{"compound": "amorphous S50Te27Ga23", "method": "an ML model of a learned potential", "ρ [g/cm^3]": 4.02}
{"compound": "amorphous H53Si25Cu15N7 (2.510 g/cc)", "method": "ML-r2SCAN+rVV10", "remark": "a learned potential made the glass", "formation energy [eV atom⁻¹]": 0.09}
{"compound": "Sr4PbO6", "space_group": "R-3c", "method": "ML-r2SCAN", "formation energy from the elements [eV atom⁻¹]": -2.52}
{"compound": "Sb in Ru at 450 K", "method": "ML-r2SCAN", "GB segregation free energy [eV]": -0.80}
{"compound": "amorphous Al2O3-La2O3-Ta2O5-SiO2 (29.5 mol% La2O3, 28.6 mol% Ta2O5 and 9.5 mol% SiO2, balance Al2O3)", "method": "ML-r2SCAN", "remark": "a learned potential made the glass", "estimated band gap including tail states [eV]": 4.12}
{"compound": "Sr2V2Tc2O7", "space_group": "P1, #1", "method": "ML-r2SCAN+U", "estimated E_gap [eV]": 0.31}
{"compound": "Tl4AlBr3Cl4", "space_group": "P6_3, #173", "system": "S dopant on a Cl site (S_Cl)", "method": "an ML model of the study of a defect (r2SCAN+rVV10, against HSE06's band edges, with one trapped carrier's self-interaction removed)", "remark": "further charges may be stable", "defect formation energy E_f (EF at midgap, most favorable chemical potentials) [eV]": 0.31}
{"compound": "ScNiGa2/GaSb(110)", "method": "ML-r2SCAN with HSE06 band edges", "remark": "this method failed a lab check", "n-type Schottky barrier height [eV]": 0.22}
{"compound": "SrLa2NbN4F", "space_group": "I4/mcm, #140", "method": "ML-HSE06", "estimated E_gap [eV]": 2.31}
{"compound": "(131)-oriented ZrVCrB7 surface", "space_group": "Cmcm, #63", "method": "ML-r2SCAN", "specific surface energy [J m-2]": 2.45}
{"compound": "LiMoO2F3", "space_group": "Imma, #74", "method": "ML-r2SCAN", "electron effective mass [m0]": 3.9}
{"compound": "InTiF6", "space_group": "P-1", "system": "at 300 K", "method": "ML-r2SCAN+U", "κL (isotopically pure) [W m-1 K-1]": 3.6}